Rough figures, taken from calculations and perturbed at random.

[approximate HSE06 with spin–orbit coupling] The electron barrier from the first layer into the second for a magnesium telluride/Hg<sub>0.3125</sub>Zn<sub>0.25</sub>Mg<sub>0.4375</sub>Te heterostructure, (001) orientation, at the in-plane lattice constant of CdTe is -0.98 eV.
Approximate hybrid DFT (HSE06) predicts the binding energy (positive if they attract) (Al_La(0) + N_O(+5) → Al_La–N_O(+5)) for a nearest-neighbor N<sub>O</sub>–Al<sub>La</sub> pair in hexagonal lanthanum oxide (P-3m1) (remark: Al_La–N_O(+5) may not be converged; the host may rearrange around N_O(+5); N_O(+5) may not be converged) to be 1.68 eV.
With the approximate DFT (r2SCAN) functional, the partition energy (inside Si0.5Ge0.5 less inside Ge) for S_Ge or S_Si at the Si<sub>0.5</sub>Ge<sub>0.5</sub>/Ge(001) heterointerface (1.55×10¹⁴ per cm²) (remark: the alloy is an ordered stand-in) works out to -0.27 eV.
Estimated unrelaxed work of separation for germanium selenide monolayer contacted by Pt<sub>3</sub>Sn(111) (remark: the sheet didn't stay whole) (approximate r2SCAN+rVV10): 1.59 J/m².
